Estimates, from a fitted model

Columns: ML-estimated Debye temperature [K]; ML-estimated ΔH_f [eV atom⁻¹]
Ag7Sc0.05Hf2.95 = 231 -0.08
Li2Al2S3Se = 367 -1.44
Gd2CoAl4Pd2 = 306 -0.74
Sr3In2As4 = 237 -0.94
Mo0.948Al0.954Si0.9333As0.1647 = 541 -0.43
TeAlO = 301 -1.81
NaPdB4O6F3 = 438 -2.48
CuGaSO = 336 -1.14
Na6SrNi2As4 = 249 -0.56
Co0.8Fe1.2CrGa (F-43m, cubic) = 419 -0.14
YbBi3S6 = 193 -0.75
B2GdPd2Ni = 360 -0.58
ErMgSiRhAu = 262 -0.81
K5Si0.65In2.35 = 157 -0.16
Co(WSe2)2 = 227 -0.45
Pb1.67Bi0.33Pt = 155 -0.27